Approximate values: calculated results with some random noise added.

The approximate r2SCAN with HSE06 band edges electron barrier height for the CaSi/Si(001) interface, with F segregation (remark: this method failed its lab check) is about 1.22 eV.
Result for hexagonal Ho(10-10) on top of tetragonal AlInP2(100) [zincblende (110)] (remark: this method failed a lab check: a barrier's change between two metals on one substrate; 4f levels left out), approximate r2SCAN+rVV10 with HSE06 band edges level, electron barrier height: about 1.1 eV.
Approximate r2SCAN+rVV10 with HSE06 band edges | rhombohedral Y2C(0001) on top of rhombohedral Bi2Te3(0001) (remark: this method failed a lab check: a barrier's change between two metals on one substrate) | electron barrier height | about -0.7 eV
When an a-Si0.8Ti0.2O1.71N0.19 gate dielectric on GaN (remark: a learned potential made the glass; this method failed a lab check: barrier for electrons) is treated with approximate r2SCAN with hybrid band edges, the conduction band offset (Si0.8Ti0.2O1.71N0.19 relative to GaN) is about 2.9 eV.
Applied to the TiSi/Si(111) interface, with P segregation (remark: this method failed its lab check), approximate r2SCAN with HSE06 band edges gives the electron barrier height as 0.38 eV.
When I-43d Cu15Si4(100) on P3221 CaIr2P2(10-10) (remark: this method failed a lab check: a barrier's change between two metals on one substrate) is treated with approximate r2SCAN+rVV10 with HSE06 band edges, the electron barrier height is 0.83 eV.
With approximate r2SCAN with HSE06 band edges, the electron barrier height for Be on Ge(001) is 1.17 eV.
The short answer is that the approximate r2SCAN with HSE06 band edges electron barrier height for Ho on SiGe(001) (remark: 4f levels left out) is 0.6 eV.
For the HfNi2Ga/β-Ga2O3(001) interface (remark: this method failed its lab check), we find the approximate r2SCAN with HSE06 band edges electron barrier height to be about -0.2 eV.
System: the Ni3B/InAlP2(001) interface (remark: this method failed its lab check); functional: approximate r2SCAN with HSE06 band edges; electron barrier height: about 0.8 eV.
Note on IrO2(110)/1L-ZrNCl (remark: this method failed a lab check: a barrier's change between two contacts, against spectra): electron barrier height with approximate r2SCAN+rVV10 with HSE06 band edges is 1.0 eV.
Density functional theory with approximate r2SCAN+rVV10 with HSE06 band edges puts the electron barrier height for polar orthorhombic hafnia-structured HfO2(110) covered by Ir(001) at about 2.84 eV.
Modelling R-3c LaCuO3(01-12) on P42/nmc HfO2(001) (remark: this method failed a lab check: a barrier's change between two metals on one substrate) with approximate r2SCAN+rVV10 with HSE06 band edges, one finds that the electron barrier height is 3.01 eV.
